non-crystalline Si₀.₉₆La₀.₀₄O₀.₄₅₆N₁.₀₁₆ by ML-DFT (r2SCAN) (remark: a learned potential made the glass) -> DC dielectric constant 8
YHfB₃Bi [P3̄m1], (0001) surface plane by ML-DFT (r2SCAN) -> work function 4.6 eV
W₃Ag₄CaO₁₂ [P2/c] by ML-DFT (r2SCAN) -> optical permittivity ε_opt 4.9
CuLa [P6₃/mmc] by ML-DFT-PBEsol -> intrinsic resistivity at 300 K 61 μΩ cm
non-crystalline Ti₆₂Se₃₈ by ML-r2SCAN with HSE06's shift (remark: a learned potential made the glass; this method failed a lab check) -> estimated band gap energy by the Tauc method 2.7 eV
CaSc₂Te₄ [C2/m], (100) surface plane by an ML model of the study of adsorption in HSE06 (starting from r2SCAN+rVV10's structures) -> HSE06 adsorption energy of O 0.8 eV
Ga3Zr3MnSn2 [P-62m] by ML-DFT (r2SCAN) -> shear modulus G 50 GPa
Sr₃FeMg₂ [Cmcm] by ML-DFT (r2SCAN) -> formation energy from the elements 0.1 eV atom⁻¹
BaMn2V2O8 [I41/acd] by ML-r2SCAN+U -> electron band mass 13 mₑ
nickel disilicide (110)/monolayer zirconium nitride chloride by ML-r2SCAN+rVV10 with HSE06 band edges (remark: this method failed a lab check) -> n-SBH 0.3 eV
tantalum carbide (100)/monolayer zirconium diselenide by ML-r2SCAN+rVV10 with HSE06 band edges (remark: this method failed a lab check) -> n-SBH 0.2 eV
SnBa₂ [Pnma], hydrogen interstitial by ML-r2SCAN with HSE06 band edges (remark: further charges may be stable) -> acceptor ionization energy (1−/0) 0.2 eV
Ta₅As₄ on a c-BN(001) substrate by ML-r2SCAN with HSE06 band edges (remark: this method failed a lab check) -> n-SBH 3.3 eV
Na2Nb2BrCl3O4 [P-1] by ML-DFT (r2SCAN) -> static relative permittivity 11
lead bromide (001) on strontium titanate (100) by ML-r2SCAN+rVV10 (remark: this method failed a lab check) -> W_sep 0.6 J/m2
ZrCo13Sn3Pd [P-43m], neutral Co vacancy, Co-rich by ML-DFT (r2SCAN) -> energy of formation 0.5 eV
amorphous Si90Ta10 oxide by ML-DFT (r2SCAN) (remark: a learned potential made the glass) -> DC dielectric constant 4.5
ZnSr₂F₆ [I4/mmm], (114) surface plane, from the bulk band edges by ML-hybrid DFT (HSE06) -> VBM depth below vacuum 8.8 eV
In₃Sc₁₀LaC₄ [I4/m] by ML-r2SCAN+rVV10 -> formation energy from the elements -0.6 eV atom⁻¹
Si0.6875Ge0.1875Sn0.125/GaAs on GaAs(110) by ML-HSE06+SOC (remark: this method failed a lab check) -> conduction band offset ΔEc (positive if lower in Si₀.₆₈₇₅Ge₀.₁₈₇₅Sn₀.₁₂₅) 0.2 eV
Ba2CrMnS6 [C2/m], S migration by the vacancy mechanism, charge: -2, path: the easiest by ML-HSE06 on a learned potential's paths -> Em 0.7 eV
CoCr₂SiO₅ [C2/m] by ML-r2SCAN+U -> electron band mass 4 mₑ
Sr2MgPrO6 [Fm-3m] by ML-DFT (r2SCAN) -> formation energy from the elements -2.7 eV atom⁻¹
VTa₃O₈ [Cm] by ML-DFT (r2SCAN) -> bulk modulus K 159 GPa
W₂MoCu₄Ta₄ [C2/m] by ML-DFT (r2SCAN) -> plasma energy ħω_p 3.6 eV
non-crystalline (Ta₂O₅)₀.₂₁₂(TiO₂)₀.₃₁₅(HfO₂)₀.₂₉₁(SiO₂)₀.₁₈₂ by ML-r2SCAN+rVV10 (remark: a learned potential made the glass) -> Young's modulus (Y) 101 GPa
a-Co₇₂Zr₇Si₇P₁₄ by ML-DFT (r2SCAN) (remark: a learned potential made the glass) -> formation energy -0.2 eV atom⁻¹
Co₂Ga₄Ca₃ [Immm] by ML-DFT (r2SCAN) -> estimated VBM–CBM gap 0.0 eV
Cu2MgSiO5 [C2/m] by ML-r2SCAN+U and HSE06 -> static relative permittivity 8
Pd₉TiMg₂ [P4/mmm] by ML-DFT (r2SCAN) -> plasma energy ħω_p 4.2 eV
lithium hexafluoroarsenate [R3̄], fluorine self-interstitial by ML-hybrid DFT (HSE06) (remark: further charges may be stable) -> acceptor ionization energy (1−/0) 3.9 eV
amorphous Si14Sb6Te57Se23 by ML-r2SCAN+D3 (remark: a learned potential made the glass) -> formation energy -0.1 eV atom⁻¹